# A fitted model's guesses

Calculations on ZnNi$_{5}$Zr$_{2}$ (I4mm) with ML-r2SCAN yield a reflectance at a wavelength of 550 nm of 56.9 %. With ML-r²SCAN+rVV10, we obtain for Ba$_{6}$N$_{3}$HBr$_{2}$ (P1) an E$_{CB2}$ − E$_{CB1}$ of 0.17 eV. With ML-r2SCAN, we obtain for Al$_{3}$In$_{2}$ (I4/mmm) a reflectance at a wavelength of 550 nm of 92.0 %. With ML-r²SCAN+rVV10, we obtain for Mg$_{2}$SrBaSb$_{2}$O (I4mm) a cohesive energy including spin-orbit coupling of 3.93 eV atom⁻¹. With ML-r²SCAN+rVV10, we obtain for a (110)-oriented surface of BiRhTh (F$\bar{4}$3m) an E$_{SS}$ − E$_{V}$ (filled surface states) of 0.186 eV. With ML-r²SCAN and HSE06, we obtain for Na2CoSe2 (Ibam) a summed IR intensity ΣI_IR of 708 km/mol. Calculations on Pb$_{2}$Sn$_{2}$LiK$_{3}$Cl$_{12}$ (R3) with ML-r²SCAN+rVV10 yield a predicted band gap with SOC of 2.68 eV. Calculations on Mo$_{3}$Sr$_{2}$O$_{8}$ (P6$_{3}$mc) (at 300 kelvin) with ML-r²SCAN+U yield an ω at 50% κ$_{ph}$ accumulation of 53.0 cm⁻¹. With ML-r2SCAN, we obtain for Zn$_{7}$Mg$_{29}$Er$_{2}$Sr$_{7}$ (Cmcm) an interband contribution to ε$_{2}$ at 0.5 eV of 130. With ML-r2SCAN, we obtain for ZnPdCoV (P4mm) a spin polarization of the current of 10 %. With ML-r2SCAN, we obtain for Ga$_{3}$Sr$_{7}$ (C2/m) a reflectance at a wavelength of 650 nm of 54.2 %. Calculations on La$_{14}$Ag$_{2}$Ge$_{3}$Pd$_{7}$ (C2) with ML-r2SCAN yield a lightness in the CIE L*a*b* color space of 75.5. With ML-r²SCAN+rVV10, we obtain for Tl$_{3}$In$_{2}$O$_{10}$H$_{5}$ (Pnma) an electron DOS mass m$_{de}$ of 0.232 m_e. Calculations on Mg$_{3}$ScP$_{3}$ (Cmc2$_{1}$) with ML-r2SCAN yield an E$_{g}$ (r2SCAN, no SOC) of 1.22 eV. With ML-r2SCAN, we obtain for Fe$_{3}$La$_{2}$Sb (Pmm2) an interband contribution to ε$_{2}$ at 0.75 eV of 36.3. Calculations on InCu$_{2}$PdY$_{4}$ (R$\bar{3}$m) with ML-r2SCAN yield a negative ratio of transverse to axial strain of 0.328. Calculations on SrGe3Sb8Te16 (R3m) with ML-r²SCAN+rVV10 yield an electron DOS mass m$_{de}$ of 0.54 m_e. Calculations on TiB (Pnma) with ML-r2SCAN yield a constant-volume specific heat (Cv, 298 K) of 0.599 kJ/(kg K). Calculations on ThNaTlCl$_{6}$ (P$\bar{3}$1c) with ML-r²SCAN+rVV10 shifted to the HSE06 gap yield a direct absorption coefficient at 589 nm of 0.0 per μm. With ML-r2SCAN, we obtain for Ta$_{2}$BaGe$_{2}$ (I4/mmm) an ε$_{1}$ at 633 nm of 9.0. Calculations on NaK$_{3}$Si$_{4}$ (R$\bar{3}$c) with ML-r2SCAN yield an elastic constant C$_{44}$ of 8.4 GPa. With ML-r2SCAN, we obtain for a (010)-oriented surface of VUNaO$_{6}$ (P2$_{1}$/c) (from the bulk band edges) an EA of 4.85 eV. Calculations on WSc$_{3}$N$_{5}$ (I4/mcm) with ML-r2SCAN yield a m$_{h}$* (ab plane) of 0.63 m_e. With ML-r²SCAN shifted to the HSE06 gap, we obtain for Lu$_{2}$O$_{2}$HfN$_{2}$ (P$\bar{3}$m1) a refractive index n in the crystallographic c direction at λ = 589 nm of 2.37. Calculations on Lu$_{7}$BiTe$_{12}$ (C2/m) with ML-r²SCAN+rVV10 and r²SCAN yield a m* (hole polaron) of 0.44 m_e. With ML-HSE06, we obtain for Ca$_{3}$Li$_{2}$Si$_{4}$Te$_{4}$O$_{24}$ (P2/c) a predicted minimum direct band gap of 4.52 eV. Calculations on Se on As's site in SrCa2(AsO4)2 (P21/c) with ML-HSE06 (remark: further charges may be stable) yield a (+1/0) defect level below the bottom of the conduction band of 1.99 eV. Calculations on CrTl$_{2}$NaF$_{6}$ (Fm$\bar{3}$m) with ML-r²SCAN+U yield a lattice vibrational free energy at 100 K of 34.4 meV/atom. Calculations on C$_{20}$F$_{14}$ClIO$_{4}$ (P$\bar{1}$) with ML-r²SCAN+rVV10 shifted to the HSE06 gap yield a direct absorption coefficient at 589 nm of 0.0 per μm. With ML-r2SCAN, we obtain for Ba3Mg4Sn4 (Immm) a tensile modulus of 68 GPa. Calculations on Zn$_{8}$ScY$_{3}$ (R3m) with ML-r2SCAN yield a g(E$_{F}$) of 0.583 per eV per atom. Calculations on Ga$_{8}$Ag$_{3}$La$_{2}$Rb (P4mm) with ML-r²SCAN+rVV10 yield a tensile modulus of 70 GPa.